Surrogate-model predictions

Task: estimate the ML-predicted r2SCAN+rVV10 result for CoAl(110) bonded to diamond-structured C(111) (remark: this method failed its lab check).
Answer: work of separation 1.76 J/m²

Q: What does ML-predicted r2SCAN+rVV10 give for tetragonal TaO$_{2}$(100)/hexagonal GaN(11-20) (remark: this method failed a lab check: work of separation)?
A: The work of separation is 1.23 J/m².

Q: What does ML-predicted r2SCAN+rVV10 give for Pm-3m SrMg(100) on Im-3m Nb(110)?
A: The work of separation is 2.14 J/m².

Task: estimate the ML-predicted r2SCAN+rVV10 result for full-Heusler Co$_{2}$FeSi(111)/orthorhombic Pd$_{3}$Te$_{2}$(021).
Answer: work of separation 3.26 J/m²

Q: What does ML-predicted r2SCAN+rVV10 give for Cu(001) bonded to CaO(001) (remark: this method failed a lab check: a work of adhesion's change between two substrates)?
A: The work of separation is 0.89 J/m².

Task: estimate the ML-predicted r2SCAN+rVV10 result for α-Ti$_{2}$Se(010)/β-Co(110).
Answer: work of separation 4.05 J/m²

Task: estimate the ML-predicted r2SCAN+rVV10 result for P63/mmc Zr(0001) on R-3m SrCN2(11-20) (remark: this method failed a lab check: work of separation).
Answer: work of separation 1.52 J/m²

Task: estimate the ML-predicted r2SCAN+rVV10 result for Fm-3m Th(110) on I-43d Cu15Si4(110).
Answer: work of separation 3.39 J/m²

Q: What does ML-predicted r2SCAN+rVV10 give for Zn(0001) bonded to WSi$_{2}$(101) (remark: this method has passed no lab check, and failed one on pairs that react)?
A: The work of separation is 1.87 J/m².

Q: What does ML-predicted r2SCAN+rVV10 give for tetragonal CrO$_{2}$(101)/monoclinic HfO$_{2}$(10-1) (remark: this method failed a lab check: work of separation)?
A: The work of separation is 2.14 J/m².

Task: estimate the ML-predicted r2SCAN+rVV10 result for orthorhombic SrH$_{2}$(100)/orthorhombic MoO$_{3}$(100).
Answer: work of separation 1.39 J/m²

Q: What does ML-predicted r2SCAN+rVV10 give for P63/mmc Er(10-10) on P21/m MoTe2(001)?
A: The work of separation is 1.92 J/m².

Task: estimate the ML-predicted r2SCAN+rVV10 result for In(101) on WSi2(101) (molybdenum disilicide structure) (remark: this method has passed no lab check, and failed one on pairs that react).
Answer: work of separation 1.71 J/m²

Task: estimate the ML-predicted r2SCAN+rVV10 result for cubic TmAu(100)/tetragonal Sn(100).
Answer: work of separation 2.34 J/m²

Task: estimate the ML-predicted r2SCAN+rVV10 result for orthorhombic CaAg(001)/cubic BaF$_{2}$(111) (remark: this method failed a lab check: work of separation).
Answer: work of separation 0.69 J/m²

Task: estimate the ML-predicted r2SCAN+rVV10 result for orthorhombic Cu$_{2}$GeTe$_{3}$(010)/tetragonal HfH$_{2}$(101).
Answer: work of separation 1.28 J/m²

Task: estimate the ML-predicted r2SCAN+rVV10 result for cubic Co$_{2}$MnGa(110)/orthorhombic PrScO$_{3}$(100) (remark: this method failed a lab check: work of separation).
Answer: work of separation 2.04 J/m²

Task: estimate the ML-predicted r2SCAN+rVV10 result for hexagonal MoN(10-10)/CaF2-type NiSi$_{2}$(110).
Answer: work of separation 2.89 J/m²

Q: What does ML-predicted r2SCAN+rVV10 give for C2/m NbTe2(20-1) on P63/mmc Co(0001)?
A: The work of separation is 1.37 J/m².

Q: What does ML-predicted r2SCAN+rVV10 give for orthorhombic Nb$_{3}$B$_{4}$(001)/orthorhombic Ag$_{2}$BaSnS$_{4}$(001) (remark: this method failed a lab check: work of separation)?
A: The work of separation is 2.46 J/m².

Task: estimate the ML-predicted r2SCAN+rVV10 result for tetragonal Ta$_{2}$Si(101)/cubic SrHg(100).
Answer: work of separation 2.12 J/m²

Task: estimate the ML-predicted r2SCAN+rVV10 result for R-3m PtCoO2(0001) on Fm-3m Pt(100).
Answer: work of separation 5.25 J/m²

Q: What does ML-predicted r2SCAN+rVV10 give for cubic RuAl(110)/orthorhombic ScAlO$_{3}$(100) (remark: this method failed a lab check: work of separation)?
A: The work of separation is 1.67 J/m².

Task: estimate the ML-predicted r2SCAN+rVV10 result for Pb(001) bonded to Ta-terminated tungsten carbide-structured TaN(10−11) (remark: this method has passed no lab check, and failed one on pairs that react).
Answer: work of separation 2.23 J/m²

Q: What does ML-predicted r2SCAN+rVV10 give for rhombohedral Al$_{4}$C$_{3}$(0001)/orthorhombic SrZnO$_{2}$(100)?
A: The work of separation is 1.11 J/m².

Task: estimate the ML-predicted r2SCAN+rVV10 result for Sn(100) on Ta-ended TaN(10−12) (tungsten carbide structure) (remark: this method has passed no lab check, and failed one on pairs that react).
Answer: work of separation 2.99 J/m²

Task: estimate the ML-predicted r2SCAN+rVV10 result for full-Heusler Co$_{2}$MnSn(100)/tetragonal NbRu(101).
Answer: work of separation 4.67 J/m²

Q: What does ML-predicted r2SCAN+rVV10 give for hexagonal MgTe(10-10)/trigonal Ag$_{2}$BaS$_{2}$(0001)?
A: The work of separation is 0.77 J/m².

Q: What does ML-predicted r2SCAN+rVV10 give for cubic TaIr$_{3}$(110)/cubic Si(111) (remark: this method failed a lab check: work of separation)?
A: The work of separation is 4.63 J/m².

Q: What does ML-predicted r2SCAN+rVV10 give for tetragonal CoGa$_{3}$(001)/3C-Ag(111)?
A: The work of separation is 2.09 J/m².

Q: What does ML-predicted r2SCAN+rVV10 give for hexagonal NbSi$_{2}$(10-10)/face-centered cubic Pt(110)?
A: The work of separation is 5.61 J/m².

Task: estimate the ML-predicted r2SCAN+rVV10 result for B1 NdSb(100)/cubic V$_{3}$Ge(100).
Answer: work of separation 2.58 J/m²